Output of a DFT surrogate for known or invented materials (not calculations)

## InRbAs2O7 [P-1, triclinic]
ML-r²SCAN+U results
hole mass: 9.0 m_e

## Na2Ca2AlGe2RhO10 [Pm, monoclinic]
ML-r2SCAN results
hole mass: 3.9 m_e

## LaAsCu2O2S2 [P4mm, tetragonal]
ML-r2SCAN results
hole mass: 1.51 m_e

## Co2Rb3F7 [I4/mmm, tetragonal]
ML-r²SCAN+U results
hole mass: 31.4 m_e

## Zn2SbAsF14 [P1, triclinic]
ML-r2SCAN results
hole mass: 8.4 m_e

## LiBN2H6 [P2_1/c, monoclinic]
ML-r2SCAN results
hole mass: 5.6 m_e

## Sc2TeS2 [Fddd, orthorhombic], carriers: holes
ML-HSE06 with spin-orbit coupling where it matters, averaged at 300 K, over all directions results
mean hole mass in HSE06: 0.36 mₑ

## cesium tetrafluoroaurate [I4/mcm, tetragonal]
ML-r2SCAN results
hole mass: 7.4 m_e

## Ag4Ta3SbO12 [Pmm2, orthorhombic]
ML-r2SCAN results
hole mass: 3.4 m_e

## Nb2KF11 [Ibam, orthorhombic]
ML-r2SCAN results
hole mass: 22.7 m_e

## Ba4Bi2O [I4mm]
ML-HSE06+SOC results
hole mass: 0.239 m_e

## Zr3Na2Ba3SiH24 [P2/c, monoclinic]
ML-r2SCAN results
hole mass: 1.69 m_e

## Cr4Ga3YO12 [C2/m, monoclinic]
ML-r²SCAN+U results
hole mass: 6.6 m_e

## Cs4SiTaTe6 [C2, monoclinic]
ML-r2SCAN results
hole mass: 9.3 m_e

## SmRbS2 [R-3m, rhombohedral]
ML-r²SCAN+rVV10 results
hole mass: 0.95 m_e

## C26H26Br2CuN6O2S2 [P-1, triclinic]
ML-r²SCAN+rVV10 results
hole mass: 13.7 m_e

## Pb2CaRa3O6 [P-3m1, trigonal]
ML-r2SCAN results
hole mass: 1.61 m_e

## indium fluoride [P4_2nm, tetragonal]
ML-r²SCAN, averaged at 300 K, over all directions results
mean hole mass: 3.3 mₑ

## Fr2AgYF6 [Fm-3m]
ML-r2SCAN results
hole mass: 4.2 m_e

## RuAgNa2O4 [C2, monoclinic]
ML-r2SCAN results
hole mass: 3.3 m_e

## Ta2MgK2O7 [I4/mmm, tetragonal]
ML-r2SCAN results
hole mass: 3.21 m_e

## Ag5YTe4 [Immm, orthorhombic]
ML-r²SCAN+rVV10 results
hole mass: 0.299 m_e

## SrYV3SnBO12 [P-1]
ML-r²SCAN+U results
hole mass: 9.8 m_e

## BaNaB5O9 [P2_1/c, monoclinic]
ML-r2SCAN results
hole mass: 13.2 m_e

## HgCuRb2H6 [I4/mmm, tetragonal]
ML-r2SCAN results
hole mass: 0.67 m_e

## ordered AgBiSe0.5S1.5 [Imm2, orthorhombic]
ML-r2SCAN results
hole mass: 0.35 m_e

## Mg5Li5Fr5Po6Se4 [Imm2, orthorhombic]
ML-r²SCAN+rVV10 results
hole mass: 1.00 m_e

## CdCa2Br6 [P6_3/mcm, hexagonal]
ML-r²SCAN+rVV10 results
hole mass: 2.01 m_e

## calcium uranate [Fd-3m, cubic]
ML-r2SCAN results
hole mass: 1.91 m_e

## ReZnF6 [R-3, rhombohedral]
ML-r2SCAN results
hole mass: 11.8 m_e

## C6H14O [C2/m, monoclinic]
ML-r²SCAN+rVV10 results
hole mass: 7.9 m_e

## Ba6B2Sb4P8O35 [Pmc21]
ML-r2SCAN results
hole mass: 9.4 m_e